{"formula": "Ir2ZrSc", "sg": "Fm-3m", "xc": "ML-r2SCAN", "absorptive part of the interband relative permittivity at 1.5 eV": 15.6}
{"formula": "AlZn2Mg2", "sg": "C2/m", "xc": "ML-r2SCAN", "absorptive part of the interband relative permittivity at 1.5 eV": 37.8}
{"formula": "Ag3La4", "sg": "R-3m", "xc": "ML-r2SCAN", "absorptive part of the interband relative permittivity at 1.5 eV": 20.0}
{"formula": "SnYCa2O6", "sg": "P4/mmm", "xc": "ML-r2SCAN", "absorptive part of the interband relative permittivity at 1.5 eV": 0.81}
{"formula": "YZnCu6", "sg": "P-6m2", "xc": "ML-r2SCAN", "absorptive part of the interband relative permittivity at 1.5 eV": 18.0}
{"formula": "CaZn2Al4", "sg": "Pnma", "xc": "ML-r2SCAN", "absorptive part of the interband relative permittivity at 1.5 eV": 41.8}
{"formula": "Sb3P2", "sg": "P63/mmc", "xc": "ML-r2SCAN", "absorptive part of the interband relative permittivity at 1.5 eV": 38.6}
{"formula": "Ta2NbB6", "sg": "R-3m", "xc": "ML-r2SCAN", "absorptive part of the interband relative permittivity at 1.5 eV": 21.1}
{"formula": "RuMnBaN2", "sg": "I-4m2", "xc": "ML-r2SCAN", "absorptive part of the interband relative permittivity at 1.5 eV": 16.2}
{"formula": "Au3Sr4Te", "sg": "I4/mmm", "xc": "ML-r2SCAN", "absorptive part of the interband relative permittivity at 1.5 eV": 7.2}
{"formula": "Mg3NiSm", "sg": "Cmmm", "xc": "ML-r2SCAN", "absorptive part of the interband relative permittivity at 1.5 eV": 23.2}
{"formula": "Pt3Y2Ge", "sg": "R-3m", "xc": "ML-r2SCAN", "absorptive part of the interband relative permittivity at 1.5 eV": 21.7}
{"formula": "La4PdIn3", "sg": "P4/mmm", "xc": "ML-r2SCAN", "absorptive part of the interband relative permittivity at 1.5 eV": 25.1}
{"formula": "SnNi2Ag8", "sg": "Imm2", "xc": "ML-r2SCAN", "absorptive part of the interband relative permittivity at 1.5 eV": 19.6}
{"formula": "Zr2NiSb2", "sg": "P63/mmc", "xc": "ML-r2SCAN", "absorptive part of the interband relative permittivity at 1.5 eV": 23.3}
{"formula": "SnZn2Sr", "sg": "P4/nbm", "xc": "ML-r2SCAN", "absorptive part of the interband relative permittivity at 1.5 eV": 26.4}